Values estimated by a neural network (not calculations).

With ML-r2SCAN meta-GGA, we obtain for BiSr2O4 (I4/mmm, no. 139) an elastic constant C44 of 41.1 GPa.
Calculations on In4CuEu (Cmcm, no. 63) with ML-r2SCAN meta-GGA yield an elastic constant C44 of 27.9 GPa.
Calculations on Co3YLa5 (C2/m, no. 12) with ML-r2SCAN meta-GGA yield an elastic constant C44 of 14.4 GPa.
With ML-r2SCAN meta-GGA, we obtain for Rh11RuCa (C2/m, no. 12) an elastic constant C44 of 112.0 GPa.
With ML-r2SCAN meta-GGA, we obtain for Ru2MgSrGe2 (P4mm, no. 99) an elastic constant C44 of 30.5 GPa.
With ML-r2SCAN meta-GGA, we obtain for HfAg4Se4 (I-42m, no. 121) an elastic constant C44 of 10.9 GPa.
Calculations on Mg8Al (I4/mmm) with ML-r2SCAN+rVV10 yield an elastic constant C44 of 33.6 GPa.
With ML-r2SCAN+U, we obtain for Sn4NbTaCe2O12 (Cc, no. 9) an elastic constant C44 of 33.0 GPa.
With ML-r2SCAN+rVV10, we obtain for La3AsC (P63/mmc) an elastic constant C44 of 22.3 GPa.
With ML-r2SCAN meta-GGA, we obtain for Os7Co8YO24 (Pnma, no. 62) an elastic constant C44 of 78.6 GPa.
Calculations on Ti4Y3HoO14 (C2/c, no. 15) with ML-r2SCAN+rVV10 yield an elastic constant C44 of 107.9 GPa.
Calculations on Sn2La6Te3O (C2/m, no. 12) with ML-r2SCAN+rVV10 yield an elastic constant C44 of 46.3 GPa.
With ML-r2SCAN meta-GGA, we obtain for Co7Ni (P4/mmm, no. 123) an elastic constant C44 of 154.8 GPa.
With ML-r2SCAN+rVV10, we obtain for Cr3FeTe6 (P-31c, no. 163) an elastic constant C44 of 28.5 GPa.
Calculations on Mg3SiPN5 (P2_1/c, no. 14) with ML-r2SCAN meta-GGA yield an elastic constant C44 of 102.4 GPa.
Calculations on C10H12N2 (Cc, no. 9) with ML-r2SCAN+rVV10 yield an elastic constant C44 of 6.3 GPa.